Estimated by a model fitted to DFT

tetragonal SrTiO3 (I4/mcm), As_O-C_Ti complex / ML-predicted HSE06 / energy gain upon As_O(+5) + C_Ti(0) → As_O–C_Ti(+5) 2.49 eV
monoclinic ZrO2 (P21/c), Cl substituting for O as a nearest neighbour of one As atom in place of a host O atom / ML-estimated HSE06 (remark: shallow levels aren't counted) / transition level above valence band (+3/+2) 2.07 eV
wurtzite GaN, vacancy of Ga next to a vacancy of Ga / ML-estimated HSE06 / pair binding energy (v_Ga(0) + v_Ga(0) → v_Ga–v_Ga(0)) 1.22 eV
BAs (F-43m), 0 state of Cr_i, zinc-blende / surrogate HSE06 / migration barrier 2.3 eV